Estimates, from a fitted model

ML-estimated bulk modulus [GPa]
F (P63/mmc) is 3.87
CaLa2Ti2O8 is 146
In2Mo3O12 is 26.5
MnCdTm2 is 68
Tl2In2Sb2Se3S4 is 24.8
CrCu2O5 is 54
Y0.83Lu0.17MnO3 is 170
Sr6SiGe6Se4O26 is 69
YGa4 is 74
LuBe2O4 (R-3m) is 169
Ca3CuDyIn3 is 46.0
Zr(SO3)2 is 32.5
Mg0.92Ni0.08GeO3 is 172
Cr0.73Fe0.27 is 202
MgNi6P4 is 162
Mn3Tl6FeS7 is 30.8